crystal	theory	remark	work of separation [J/m²]
tungsten(110)/strontium molybdate (001)	ML-r2SCAN+rVV10	this method failed a lab check	1.6
lead(111)/lithium phosphate (110)	ML-r2SCAN+rVV10	this method failed a lab check	0.3